{"formula": "SrSn0.25Ti0.75O3/potassium niobate heterostructure, coherently strained to (001)-oriented KTaO3", "xc": "an ML model of a dielectric-dependent hybrid + SOC", "remark": "this method failed a lab check", "hole barrier from the first layer into the second [eV]": -0.07}
{"formula": "S-terminated 211 MAX-structured Ti2SC (0001)–silver (001) interface", "xc": "ML-r²SCAN+rVV10", "remark": "this method failed a lab check", "work of separation [J/m²]": 1.55}
{"formula": "orthorhombic CdMg2S3", "sg": "Cmc21", "xc": "ML-HSE06 hybrid DFT", "estimated band gap [eV]": 3.71}
{"formula": "Gd18Bi3Te2P4S9", "sg": "Pmm2", "xc": "ML-r2SCAN meta-GGA", "plasma frequency [eV]": 2.40}